Estimates for ideal, clean interfaces

estimated r2SCAN+rVV10 predicts that a ZnGa$_2$O$_4$(110)/orthorhombic SrZrO$_3$(001) stack has an ideal work of separation of 2.7 J/m².
estimated r2SCAN+rVV10 gives P42/n Hf3Ge(100) on I-42m Cu2ZnGeSe4(001) (remark: this method failed a lab check: work of separation) an ideal work of separation of 2.7 J/m².
estimated r2SCAN+rVV10 gives a TaB(111)/ThNi$_2$(10$\bar{1}$1) stack an ideal work of separation of 3.8 J/m².
estimated r2SCAN+rVV10 gives Im-3m W(100) on I-42d ZnSnSb2(100) (remark: this method failed a lab check: work of separation) an ideal work of separation of 2.7 J/m².
estimated r2SCAN+rVV10 predicts that Fddd TiSi2(111) on P63/mcm Hf5Si3(10-11) has an ideal work of separation of 3.5 J/m².
estimated r2SCAN+rVV10 predicts that a V$_3$Ge(110)/NaInS$_2$(10$\bar{1}$4) stack (remark: this method failed a lab check: work of separation) has an ideal work of separation of 2.3 J/m².
estimated r2SCAN+rVV10 gives a NbO(100)/NbRh$_3$(100) stack an ideal work of separation of 4.8 J/m².
estimated r2SCAN+rVV10 predicts that a PbS(100)/Sr$_2$Si(001) stack has an ideal work of separation of 1.1 J/m².
estimated r2SCAN+rVV10 gives Fm-3m Cs2PbCl6(110) on F-43m ZrCoBi(110) an ideal work of separation of 1.9 J/m².
estimated r2SCAN+rVV10 gives P-62m Pt2Ge(10-10) on Fm-3m YSb(100) an ideal work of separation of 2 J/m².
estimated r2SCAN+rVV10 gives a DyH$_2$(111)/Ba$_2$ZnN$_2$(101) stack (remark: this method failed a lab check: work of separation) an ideal work of separation of 0.8 J/m².
estimated r2SCAN+rVV10 predicts that Ti(0001) deposited on Na$_2$O(110) (remark: this method failed a lab check: a work of adhesion's change between two substrates) has an ideal work of separation of 2 J/m².